Q: What does ML-r2SCAN+rVV10 give for ordered Hf$_{0.5}$Ti$_{0.5}$S$_2$ [C2/m, #12]?
A: The high-frequency edge of the phonon DOS is 371 1/cm.

Task: estimate the ML-DFT (r2SCAN) result for TaMn$_2$VIr$_4$ [Pm, #6].
Answer: min. plasma freq. 2.2 eV